Within ML-r²SCAN, Zr3Sc2V4Co6 (P-4) is found to have a plasma frequency of 2.06 eV. Within ML-r²SCAN+U, LiNiTaO4(110) surface (P4322) is found to have an ionization energy of 5.98 eV. Within ML-r²SCAN, CsAgSe(21-30) surface (P-6) is found to have a surface energy of 0.21 J/m². Ba5(PO4)3F (P63/m) was studied in ML-r²SCAN, where its electronic permittivity equals 2.83.